Surrogate-model predictions

Cu3Sn(021) (Pmmn)/NbB2(10-11) (P6/mmm) stack by ML-predicted r2SCAN+rVV10 => work of separation 2.29 J/m²
AlB2(10-11) (P6/mmm)/Na(111) (Im-3m) stack by ML-predicted r2SCAN+rVV10 => work of separation 1.21 J/m²
ZrRu(100) (Pm-3m)/TiAlN2(001) (P4/mmm) [rock salt (100)] stack by ML-predicted r2SCAN+rVV10 => work of separation 3.67 J/m²
AgCl(100) (Fm-3m)/SrMg2Sb2(0001) (P-3m1) stack by ML-predicted r2SCAN+rVV10 => work of separation 1.03 J/m²
TaS2(0001) (P6_3/mmc)/OsP2(010) (Pnnm) stack by ML-predicted r2SCAN+rVV10 (remark: this method failed a lab check: work of separation) => work of separation 0.94 J/m²
NbRh3(100) (Pm-3m)/K2O(111) (Fm-3m) stack by ML-predicted r2SCAN+rVV10 (remark: this method failed a lab check: work of separation) => work of separation 0.68 J/m²
Fm-3m ThGe(100) on Pmmn RuB2(001) by ML-predicted r2SCAN+rVV10 => work of separation 2.91 J/m²
P42/nmc ZrO2(001) on I-42d CaGeN2(100) by ML-predicted r2SCAN+rVV10 => work of separation 1.92 J/m²
BaSnF6(11-20) (R-3)/Cs2O(0001) (R-3m) stack by ML-predicted r2SCAN+rVV10 => work of separation 0.46 J/m²
P-31m BaSb2O6(10-11) on P63mc MgTe(11-20) by ML-predicted r2SCAN+rVV10 => work of separation 0.77 J/m²
Ti(10-10) (P6_3/mmc)/RuO2(110) (P4_2/mnm) stack by ML-predicted r2SCAN+rVV10 => work of separation 7.05 J/m²
Mg2SiO4(010) (Pnma)/AlF3(01-12) (R-3c) stack by ML-predicted r2SCAN+rVV10 => work of separation 2.04 J/m²
Re(0001) (P6_3/mmc)/Co2Si(100) (Pnma) stack by ML-predicted r2SCAN+rVV10 => work of separation 5.11 J/m²
YIr2(110) (Fd-3m)/InTaO4(010) (P2/c) stack by ML-predicted r2SCAN+rVV10 (remark: this method failed a lab check: work of separation) => work of separation 2.06 J/m²
Pm-3m YbPd(110) on Fddd TiGe2(010) by ML-predicted r2SCAN+rVV10 => work of separation 2.11 J/m²
P63/mmc Ru2B3(10-12) on P212121 BaGeO3(001) by ML-predicted r2SCAN+rVV10 (remark: this method failed a lab check: work of separation) => work of separation 1.33 J/m²
I4/mmm Pt2Si(100) on P-3m1 BaMg2As2(0001) by ML-predicted r2SCAN+rVV10 (remark: this method failed a lab check: work of separation) => work of separation 1.66 J/m²
Re(10-11) (P6_3/mmc)/W5Si3(100) (I4/mcm) stack by ML-predicted r2SCAN+rVV10 => work of separation 3.79 J/m²
Pm-3m ScPt3(100) on P-4m2 AlInP2(100) [zincblende (110)] by ML-predicted r2SCAN+rVV10 (remark: this method failed a lab check: work of separation) => work of separation 3.02 J/m²
Pm-3m TmAu(100) on Fm-3m Li2Se(111) by ML-predicted r2SCAN+rVV10 (remark: this method failed a lab check: work of separation) => work of separation 0.9 J/m²
PdSi(011) (Pnma)/Ir3Si4(100) (Pnma) stack by ML-predicted r2SCAN+rVV10 => work of separation 3.3 J/m²
MoS2(0001) (P6_3/mmc)/MgB9N(0001) (R-3m) stack by ML-predicted r2SCAN+rVV10 => work of separation 0.74 J/m²
P4/mmm FeNi(100) on Imma BaAg2(011) by ML-predicted r2SCAN+rVV10 => work of separation 2.12 J/m²
Hf3AlN(010) (Cmcm)/Ni3Ge(111) (Pm-3m) stack by ML-predicted r2SCAN+rVV10 => work of separation 4.45 J/m²